Wherever a method is named below, the value is a machine-learned estimate of what it would give, not a calculation or measurement. Some random noise has been added.

Modelling C on the Si sublattice at the boundary between SiGe(110) and a film of AuGa (remark: an idealized interface) with ML-estimated r2SCAN, one finds that the bulk-to-interface transfer energy (dopant energy at the best interface site minus that in the semiconductor) is -0.9 eV.
For the ErSi/Si(110) heterointerface hosting a single Zr interstitial (remark: an idealized interface), the segregation energy (dopant energy at the best interface site minus that inside the semiconductor) expected from ML-estimated r2SCAN is -1.2 eV.
ML-estimated r2SCAN predicts the segregation energy (negative when the best interface site is more stable than a site inside the semiconductor) for interstitial Ni at the Si(111) face beneath a layer of NiGe (MnP type) (remark: an idealized interface) to be -1.7 eV.
The interfacial segregation energy obtained with ML-estimated r2SCAN for the Ni2B/Ge(001) heterointerface hosting substitutional Bi (remark: an idealized interface) is -1.29 eV.
Applied to interstitial S at the interface between Bi and Si(001) (remark: an idealized interface), ML-estimated r2SCAN gives the interface segregation energy as about -3.1 eV.
For the ErAs/Ge(110) heterointerface hosting the Sc interstitial (remark: an idealized interface), ML-estimated r2SCAN gives the segregation energy (best interface site versus semiconductor bulk, negative values favour pile-up) as -1.6 eV.
Using ML-estimated r2SCAN, we find that the bulk-to-interface transfer energy (dopant energy at the best interface site minus that in the semiconductor) for interstitial B located at the Ge(110)/Ir2Si boundary (remark: an idealized interface) is about -3.5 eV.
For an interface between ZrGe and Si(001) containing vanadium at an interstitial site (remark: an idealized interface), the bulk-to-interface transfer energy (dopant energy at the best interface site minus that in the semiconductor) expected from ML-estimated r2SCAN is -2.2 eV.
The ML-estimated r2SCAN segregation energy (best interface site versus semiconductor bulk, negative values favour pile-up) for vanadium at an interstitial site in the interfacial region of Pd2Ge/Si(111) (remark: an idealized interface) is -1.35 eV.
Entry for a single Se atom replacing Si at the interface between amorphous Al2O3 and Si(001) (remark: an idealized interface; a learned potential made the glass): ML-estimated r2SCAN segregation energy (energy change on moving the dopant from inside the semiconductor to its most stable interface site) = about -2.6 eV.
Question: For interstitial O at the interface that Si(111) forms with Ni3Ge (remark: an idealized interface), what is the dopant segregation energy (best interface site relative to the semiconductor interior, negative if the interface is preferred) in ML-estimated r2SCAN? Answer: 0.42 eV.
Next is N at a site normally held by Si at the YC2 (relaxed from COD 1532420)/Si(110) interface (remark: an idealized interface), where ML-estimated r2SCAN puts the interface segregation energy (referenced to the dopant inside the semiconductor, negative if the best interface site attracts it) at -2.67 eV.
When the Pt interstitial located at the SiGe(001)/Sn boundary (remark: an idealized interface) is treated with ML-estimated r2SCAN, the interfacial segregation energy is about -1.6 eV.
Note on one Cr atom in an interstitial position where Sc (hcp) meets Ge(001) (remark: an idealized interface): segregation energy (negative when the best interface site is more stable than a site inside the semiconductor) with ML-estimated r2SCAN is -1.77 eV.
The entry for the NiGe/Si(110) heterointerface hosting the B interstitial (remark: an idealized interface) records the ML-estimated r2SCAN interfacial segregation energy as about -3.5 eV.
Turning to NbB on Si(001) with an extra Fe atom between lattice sites at the interface (remark: an idealized interface), the ML-estimated r2SCAN segregation energy (best interface site versus semiconductor bulk, negative values favour pile-up) amounts to -2.51 eV.
For reference, the ML-estimated r2SCAN segregation energy (dopant energy at the best interface site minus that inside the semiconductor) for the K/Si(111) heterointerface hosting a single Pd interstitial (remark: an idealized interface) is -1.4 eV.
